compound & space group & theory & result \\
\hline
C$_6$H$_8$N$_2$OS & P2$_1$/c & ML-r²SCAN+rVV10 & electron band mass 4.4 m_e \\
InSrBaAs & F$\bar{4}$3m & ML-r²SCAN+rVV10 & shear modulus of elasticity 16.2 GPa \\